Surrogate-model predictions

Al (111)/β-YF3-type YF3 (001) stack
functional: surrogate r2SCAN+rVV10
remark: this method failed a lab check: a work of adhesion's change between two substrates
work of separation: 0.58 J/m²

Re (0001)/FeB-type ZrSi (111) stack
functional: surrogate r2SCAN+rVV10
remark: this method has passed no lab check, and failed one on pairs that react
work of separation: 3.82 J/m²